# ML estimates

crystal, space group, system, functional, remark, result
1L-arsenene in contact with Tl (0001), -, -, ML-r²SCAN+rVV10, -, energy per unit area to separate the interface into unrelaxed slabs 0.48 J/m2
Ta(110) on MgAl2O4(001) (spinel structure), -, -, ML-r²SCAN+rVV10, this method failed a lab check, work of separation 1.00 J/m2
YZnAsO, P4/nmm, "O on the As site, optimal growth conditions for forming the defect", ML-r²SCAN with HSE06 band edges, further charges may be stable, E_form (E_F at midgap) 2.14 eV
Ni82Ta18 metallic glass, -, -, ML-r²SCAN, a learned potential made the glass, density 11.37 g/cm^3
Zn15Re2Tc4N24, P-4, -, ML-r²SCAN, -, clamped-ion dielectric permittivity ε(∞) 8.1
KLi4NbO5, P-1, W incorporated on the Nb sublattice, ML-r²SCAN with HSE06 band edges, further charges may be stable, (0/-) CTL above the VBM 4.99 eV
MgGa5PO10, P21, -, "ML-r²SCAN, with HSE06's ε∞", -, total (electronic + ionic) dielectric constant 9.1
amorphous Si88Zn12 oxide, -, -, ML-r²SCAN with HSE06's shift, a learned potential made the glass; this method failed a lab check, predicted Tauc gap 5.83 eV
Hf3GaFe2, P4/mmm, -, ML-r²SCAN, -, Drude plasma energy ħΩ_p 3.33 eV
Cu87P10C3 metallic glass, -, -, ML-r²SCAN, a learned potential made the glass, density 8.12 g/cm^3
Ru with S in solid solution (900 K), -, -, ML-r²SCAN, -, intergranular segregation free energy -1.62 eV
Ga2AsP, R3m, (11-20) face, ML-r²SCAN+rVV10, -, γ_surf 0.92 J/m2
"PbSnO3/Y0.5Bi0.5ScO3 heterojunction, pseudomorphic on SrTiO3(001)", -, -, an ML model of a dielectric-dependent hybrid + SOC, this method failed a lab check, barrier height for electrons going from PbSnO3 to Y0.5Bi0.5ScO3 1.40 eV
Mg3SiPN5, P21/c, -, ML-r²SCAN+rVV10, -, K_0 162 GPa
Na2MgMoO4, Pmn21, "Mo and Na on each other's sites, charge: 0", ML-r²SCAN+U, -, site-exchange energy for two neighboring atoms 2.70 eV
AlRe3O12, R3c, -, ML-r²SCAN, -, high-frequency dielectric constant ε_∞ (r2SCAN) 2.67
Ti3Ir/ZnSe (110) metal-semiconductor junction, -, -, ML-r²SCAN with HSE06 band edges, this method failed a lab check, Φ_Bn 0.60 eV
GaCu6, P4/mmm, (100) surface, ML-r²SCAN, -, γ_surf 1.57 J/m2
Sr2BiTaO6, C2/m, -, ML-HSE06, -, predicted E_gap 3.36 eV
W2B/c-BN (110) metal-semiconductor junction, -, -, ML-r²SCAN with HSE06 band edges, this method failed a lab check, Φ_Bn 2.98 eV
NaAlSe2, Cc, -, ML-r²SCAN, -, effective mass of a hole (m*_h) 1.42 m₀
FeRh3Li16Al4, P-43m, -, ML-r²SCAN, -, electrical resistivity at 300 K 30.1 uOhm cm
"ScSb/Si (110) metal-semiconductor junction, with Al segregated at the interface", -, -, ML-r²SCAN with HSE06 band edges, this method failed a lab check, Φ_Bn 0.52 eV
"W3Lu on an Al2O3 substrate, interfacial oxygen 4.5 nm⁻²", -, -, ML-r²SCAN, a learned potential made the glass; this method failed a lab check, EWF 3.71 eV